Estimated by a model fitted to DFT

- Pnma Pt2Ge3(100) on P63/mmc Ti2GaC(0001): ML-predicted r2SCAN+rVV10 W_sep 4.19 J/m2
- I-42m V3S (100)/P2_13 OsSi (100) interface: ML-predicted r2SCAN+rVV10 (remark: this method failed a lab check: work of separation) W_sep 4.36 J/m2
- film of Pd (001) on NiSi2 (110): ML-predicted r2SCAN+rVV10 (remark: this method has passed no lab check, and failed one on pairs that react) W_sep 4.12 J/m2
- I4/mcm Ta2Si (112)/R-3m Bi2GeTe4 (0001) interface: ML-predicted r2SCAN+rVV10 (remark: this method failed a lab check: work of separation) W_sep 2 J/m2
- P-6m2 ZrTe (11-20)/Fm-3m Rh2P (100) interface: ML-predicted r2SCAN+rVV10 W_sep 3.34 J/m2
- P-6m2 MoP (10-11)/P4_2/mnm IrO2 (100) interface: ML-predicted r2SCAN+rVV10 W_sep 3.58 J/m2
- R-3m KTbS2 (0001)/P-3m1 ThCu2P2 (10-11) interface: ML-predicted r2SCAN+rVV10 W_sep 0.53 J/m2
- Fd-3m LiZn(100) on P6/mmm SrPd5(10-10): ML-predicted r2SCAN+rVV10 W_sep 3.19 J/m2
- Fm-3m TaC (100)/Cmcm CrB (010) interface: ML-predicted r2SCAN+rVV10 W_sep 3.82 J/m2
- P6/mmm YCo5(10-10) on P63mc CdSe(11-20): ML-predicted r2SCAN+rVV10 (remark: this method failed a lab check: work of separation) W_sep 1.66 J/m2
- Cmcm ScSi(010) on Pm-3m LaZn(100): ML-predicted r2SCAN+rVV10 W_sep 2.08 J/m2
- P-6m2 TaN(11-20) on R-3m LiPb(10-11): ML-predicted r2SCAN+rVV10 W_sep 2.37 J/m2
- P42/mnm RuO2(100) on Pnnm FeSe2(001): ML-predicted r2SCAN+rVV10 (remark: this method failed a lab check: work of separation) W_sep 1.21 J/m2
- Pm-3m VIr3(100) on R-3m NaHoS2(10-14): ML-predicted r2SCAN+rVV10 (remark: this method failed a lab check: work of separation) W_sep 2.2 J/m2
- Fm-3m Au (111)/Fd-3m Bi2Ir2O7 (100) interface: ML-predicted r2SCAN+rVV10 W_sep 1.08 J/m2
- Pbcm PbO (100)/Cmc2_1 Si2N2O (100) interface: ML-predicted r2SCAN+rVV10 W_sep 0.72 J/m2